# A fitted model's guesses for materials that may not exist

With ML-DFT (r2SCAN), we obtain for ZnBe4(CN2)5 (C2, monoclinic) a high-frequency relative permittivity of 3.58.
Calculations on the Mg0.125Zn0.875O/In0.125Al0.875N heterojunction on Mg0.3125Zn0.6875O(0001) with ML-HSE06+SOC (remark: this method failed a lab check) yield a valence band offset of Mg0.125Zn0.875O with respect to In0.125Al0.875N of 0.36 eV.